1. Ni2GeSi [Pmn21]: ML-r²SCAN position of the lowest plasmon resonance 19.8 eV